1. EuGa<sub>2</sub>Bi<sub>2</sub>(01-11) in No. 164: ML-RPBE RPBE-calculated adsorption energy E<sub>ads</sub> for CO -0.26 eV
2. La<sub>3</sub>Zr<sub>3</sub>Sc<sub>3</sub>Co<sub>6</sub>C<sub>7</sub>(116) in No. 131: ML-RPBE O adsorption energy (RPBE) -2.48 eV
3. ZrPdCu2 in Pmmn, (001) surface: an ML model of the study of adsorption in HSE06+D4 (starting from r2SCAN's structures) ΔE<sub>ads</sub> of H (HSE06-D4) -0.63 eV
4. CdAl<sub>2</sub>O<sub>4</sub>(0001) in No. 166: ML-r2SCAN r²SCAN ΔE<sub>ads</sub>(H) 1.65 eV
5. Rh<sub>4</sub>B<sub>3</sub>(013) in No. 62: an ML model of the study of adsorption in HSE06+D4 (starting from r2SCAN's structures) ΔE<sub>ads</sub>(CO) at the HSE06-D4 level -2.16 eV
6. Ti2TaP in R-3m, (10-11) surface: ML-BEEF-vdW, on RPBE's structures BEEF-vdW oxygen adsorption energy E<sub>ads</sub> -2.98 eV
7. In<sub>2</sub>GeS(110) in No. 122: an ML model of the study of adsorption in HSE06+D4 (starting from r2SCAN's structures) ΔE<sub>ads</sub> of C (HSE06-D4) 4.02 eV
8. Ca<sub>2</sub>TaGa(110) in No. 225: ML-RPBE H adsorption energy (RPBE) -0.73 eV